Calculated results with some random noise added

wurtzite ZnO [P6_3mc], substitutional gallium impurity at the zinc site complexed with a substitutional indium impurity at the zinc site / approximate hybrid DFT (HSE06) / complex binding energy (Ga_Zn (q = +1) + In_Zn (q = +1) → (Ga_Zn-In_Zn) (q = +2), energy cost of separating the pair) -0.05 eV
β-Ga2O3 [C2/m], Ge on Ga's site next to Mg on Ga's site / approximate hybrid DFT (HSE06) / complex binding energy (Fermi level at the host's own trapped hole's level, energy cost of separating the pair) -0.03 eV
zinc-blende GaAs [F-43m], In on Ga's site next to Se on As's site / approximate hybrid DFT (HSE06) / complex binding energy (Fermi level in the middle of the gap, energy cost of separating the pair) -0.23 eV
α-Al2O3 [R-3c], substitutional silicon impurity at the aluminum site complexed with an oxygen interstitial / approximate hybrid DFT (HSE06) / complex binding energy (Si_Al (q = +1) + O_i (q = -2) → (Si_Al-O_i) (q = -1), energy cost of separating the pair) 1.07 eV